Rb₃ZrMn₁₀Al₃O₂₇ (space group Cm) / ML-r²SCAN+U / me*: 9.3 m₀